Estimates for ideal, clean interfaces

{"formula": "HfSiO4(100) grown on SrUO4(01-12)", "xc": "ML-estimated r2SCAN+rVV10", "work of separation (WoS) [J/m^2]": 1}